Ca₂CuZn₂As₃ [P6₃/mmc], v_Cu center | ML-DD-RSH-CAM (remark: further charges may be stable) | charge-state transition level (0/1−) referenced to the VBM 0.01 eV
Sr₂SnSe₄ [Ama2], Al_Sn center | ML-r2SCAN+rVV10 with HSE06 band edges (remark: further charges may be stable) | charge-state transition level (0/1−) referenced to the VBM 0.69 eV
SiP4Se8 [F-43m], Se on P's site | ML-HSE06 hybrid DFT (remark: further charges may be stable) | charge-state transition level (0/1−) referenced to the VBM 0.85 eV
Ca₃InP₃ [Pnma], Pᵢ center | ML-HSE06 hybrid DFT (remark: further charges may be stable) | charge-state transition level (0/1−) referenced to the VBM 0.80 eV
titanium trisulphide [P2₁/m], P_S center | ML-r2SCAN+rVV10 with HSE06 band edges (remark: further charges may be stable) | charge-state transition level (0/1−) referenced to the VBM 0.51 eV
LuMg₂NbN₄ [Pmn2₁], Ca_Lu center | ML-r2SCAN with HSE06 band edges (remark: further charges may be stable) | charge-state transition level (0/1−) referenced to the VBM 0.56 eV
Sr7Hf(BO3)6 [R-3], Sc on B's site | ML-HSE06 hybrid DFT (remark: further charges may be stable) | charge-state transition level (0/1−) referenced to the VBM 5.40 eV
Cu₂AlBS₄ [I4̄], P_S center | ML-DD-RSH-CAM (remark: further charges may be stable) | charge-state transition level (0/1−) referenced to the VBM 1.67 eV
GeOS [P21/c], S vacancy | ML-HSE06 hybrid DFT (remark: further charges may be stable) | charge-state transition level (0/1−) referenced to the VBM 3.23 eV
BaAgSeF [Cc], Ag_Ba center | ML-r2SCAN with HSE06 band edges (remark: further charges may be stable) | charge-state transition level (0/1−) referenced to the VBM 0.12 eV
dizinc stannate [P4₁22], Li_Zn center | ML-DD-RSH-CAM (remark: further charges may be stable) | charge-state transition level (0/1−) referenced to the VBM 1.90 eV
Mn₄GeSe₂ [C2/m], v_Mn center | ML-r2SCAN with HSE06 band edges (remark: further charges may be stable) | charge-state transition level (0/1−) referenced to the VBM 0.66 eV
K2SnF6 [P-3m1], interstitial F | ML-r2SCAN with HSE06 band edges (remark: further charges may be stable) | charge-state transition level (0/1−) referenced to the VBM 3.30 eV
LiSrAs [P-6m2], C on As's site | ML-r2SCAN+rVV10 with HSE06 band edges (remark: further charges may be stable) | charge-state transition level (0/1−) referenced to the VBM 0.84 eV
strontium gallate [P2₁/c], Li_Sr center | ML-HSE06 hybrid DFT (remark: further charges may be stable) | charge-state transition level (0/1−) referenced to the VBM 1.06 eV
AuGeAs [C2], Al_As center | ML-r2SCAN with HSE06 band edges (remark: further charges may be stable) | charge-state transition level (0/1−) referenced to the VBM 0.07 eV